A fitted model's guesses.

Hf₅Ir₃ (#67); ML-r²SCAN; electronic DOS at the Fermi energy: 0.72 per eV per atom
RePdAs₆ (#12); ML-r²SCAN; electronic DOS at the Fermi energy: 0.385 per eV per atom
BaRuInGa₂ (#123); ML-r²SCAN; electronic DOS at the Fermi energy: 0.542 per eV per atom
Ir₂SrIn (#47); ML-r²SCAN; electronic DOS at the Fermi energy: 0.581 per eV per atom
Au₈CuGa₂ (#12); ML-r²SCAN; electronic DOS at the Fermi energy: 0.260 per eV per atom
NiCr₃As₈ (#10); ML-r²SCAN; electronic DOS at the Fermi energy: 0.242 per eV per atom
Ba₂MgNi₄Ga₃ (#115); ML-r²SCAN; electronic DOS at the Fermi energy: 0.640 per eV per atom
Ca₃In₃Cu₂Bi₂Pd₈Pt (#111); ML-r²SCAN; electronic DOS at the Fermi energy: 0.404 per eV per atom
ScHfN2 (P63/mmc); ML-r²SCAN; electronic DOS at the Fermi energy: 0.341 per eV per atom
HfNb₅Mo₆ (#164); ML-r²SCAN; electronic DOS at the Fermi energy: 0.675 per eV per atom
Ta6Mo5N (Immm); ML-r²SCAN; electronic DOS at the Fermi energy: 0.486 per eV per atom
Cr₉Pt₄W₃C₄ (#115); ML-r²SCAN; electronic DOS at the Fermi energy: 0.552 per eV per atom
Na₅Ca₄Mg₆Pb₂ (#38); ML-r²SCAN; electronic DOS at the Fermi energy: 0.451 per eV per atom
TaBi₂VTe₈ (#160); ML-r2SCAN+rVV10; electronic DOS at the Fermi energy: 0.269 per eV per atom
Rh2CuSi3 (Cmmm); ML-r²SCAN; electronic DOS at the Fermi energy: 0.266 per eV per atom
La4Mg3Ga14Co5Cu3Pd3 (P4mm); ML-r²SCAN; electronic DOS at the Fermi energy: 0.443 per eV per atom
Sb₄AsSTa₂ (#10); ML-r²SCAN; electronic DOS at the Fermi energy: 0.371 per eV per atom
Y2Zn9Ga6Fe4Ni (I4/mcm); ML-r²SCAN; electronic DOS at the Fermi energy: 0.385 per eV per atom
BaNi₄GePb₂ (#8); ML-r²SCAN; electronic DOS at the Fermi energy: 0.582 per eV per atom
Sr₄AlZn₆In₄Ga₂Ni₃ (#107); ML-r²SCAN; electronic DOS at the Fermi energy: 0.486 per eV per atom
Ag₂Sn₃GaSi₄ (#115); ML-r²SCAN; electronic DOS at the Fermi energy: 0.273 per eV per atom
Sr₃Ca₉Fe₈Ag₁₂Pt₄ (#1); ML-r²SCAN; electronic DOS at the Fermi energy: 0.542 per eV per atom
Pd₁₄AgZn (#123); ML-r²SCAN; electronic DOS at the Fermi energy: 1.24 per eV per atom
La₃WN (#62); ML-r²SCAN; electronic DOS at the Fermi energy: 0.625 per eV per atom
CaHf₂Si₃Ni₂Rh₂ (#38); ML-r²SCAN; electronic DOS at the Fermi energy: 0.448 per eV per atom
TiPd9Zn2 (P4/mmm); ML-r²SCAN; electronic DOS at the Fermi energy: 0.87 per eV per atom
ZrAg6Pt5 (Cmmm); ML-r²SCAN; electronic DOS at the Fermi energy: 0.338 per eV per atom
TiMn₇Ni₈N₁₆ (#31); ML-r²SCAN; electronic DOS at the Fermi energy: 0.296 per eV per atom
SrCa₇Mg₂Ga₄Ir₂ (#156); ML-r²SCAN; electronic DOS at the Fermi energy: 0.589 per eV per atom
Ca3GaIr3 (C2/m); ML-r²SCAN; electronic DOS at the Fermi energy: 0.453 per eV per atom
MnSb₃As₁₀Pt₁₄ (#15); ML-r²SCAN; electronic DOS at the Fermi energy: 0.329 per eV per atom
Mg₂Ti₂Zn₃Si₈Pt₃ (#215); ML-r²SCAN; electronic DOS at the Fermi energy: 0.313 per eV per atom